Estimates for ideal, clean interfaces

[ML-predicted r2SCAN+rVV10] PtSb(10-10) [P6_3/mmc] grown on Ti2AlC(0001) [P6_3/mmc]: ideal work of separation (W_sep) = 3.5 J/m2
[ML-predicted r2SCAN+rVV10] P-6m2 WN(0001) on P63/mmc CuS(0001): ideal work of separation (W_sep) = 3.21 J/m2
[ML-predicted r2SCAN+rVV10] Sb2Te3(0001) [R-3m] grown on HfS2(0001) [P-3m1]: ideal work of separation (W_sep) = 0.25 J/m2
[ML-predicted r2SCAN+rVV10] Co2MnSn(110) [Fm-3m] grown on ZrSiO4(100) [I4_1/amd] (remark: this method failed a lab check: work of separation): ideal work of separation (W_sep) = 1.28 J/m2
[ML-predicted r2SCAN+rVV10] Immm Nb3B4(101) on P63/mmc CuS(0001): ideal work of separation (W_sep) = 3.48 J/m2
[ML-predicted r2SCAN+rVV10] In(001) [I4/mmm] grown on SrPd5(10-10) [P6/mmm]: ideal work of separation (W_sep) = 3.41 J/m2
[ML-predicted r2SCAN+rVV10] Ce(001)–Ti-terminated Ti5Si3(0001) (Mn5Si3 structure) interface (remark: this method has passed no lab check, and failed one on pairs that react): separation work = 2.71 J/m2
[ML-predicted r2SCAN+rVV10] NaInSe2(01-12) [R-3m] grown on Mg2GeO4(110) [Fd-3m]: ideal work of separation (W_sep) = 0.79 J/m2